Surrogate-model predictions

wurtzite GaN (P63mc), Mg on Ga's site next to a vacancy of Ga | ML-HSE06 | E_bind ((Mg(Ga)–V(Ga))′ from Mg(Ga)′ + V(Ga)^×, isolated defects minus complex): 0.03 eV
2H-MoS2 (No. 194), silicon–aluminum complex (SiMo–AlMo) | ML-predicted HSE06 | E_bind (EF at the CBM, isolated defects minus complex): -1.17 eV
monoclinic Ga2O3, nitrogen–molybdenum complex (NO–MoGa) | ML-predicted HSE06 | E_bind ((Mo(Ga)–N(O))^•• from Mo(Ga)^•• + N(O)^×, isolated defects minus complex): 1.14 eV
4H-SiC, hydrogen–gallium complex (H(i)–Ga(C)) | ML-predicted HSE06 | E_bind ((Ga(C)–H(i))^•• from Ga(C)^• + H(i)^•, isolated defects minus complex): 0.45 eV